Task: estimate the ML-r²SCAN result for a stack with a mixed oxide of molybdenum (75%) and sodium (25%) between amorphous SiO2 and amorphous HfO2 (remark: a learned potential made the glass; this method failed a lab check; the HfO2 is largely crystalline).
Answer: threshold voltage shift -0.757 V

Q: What does ML-r²SCAN give for rhombohedral Ba6IrPAu2 (R3, rhombohedral)?
A: The G-modulus is 8.9 GPa.

Q: What does ML-RPBE give for the (111) face of monoclinic Ni3Pd4 (C2/m, monoclinic)?
A: The electron work function is 4.47 eV.

Task: estimate the ML-r2SCAN+rVV10 result for the ScNiBi (110)/Bi2O2Se (103) interface (remark: this method failed a lab check).
Answer: work of separation 1.62 J/m^2